Estimates for ideal, clean interfaces

formula & theory & work of separation [J/m²] \\
\hline
Pm-3m MgPd(100) on P63/mmc Ta2AlC(0001) & estimated r²SCAN+rVV10 & 4.28 \\
P4/nmm ZrSiSe(001) on P4132 Nb3Al2C(100) & estimated r²SCAN+rVV10 & 1.56 \\